yttrium borate(121) slab in Pnma by ML-r2SCAN → r2SCAN Ead(CO) -0.37 eV
CrSc(001) slab in P4/nmm by ML-RPBE → H adsorption energy (RPBE) -0.58 eV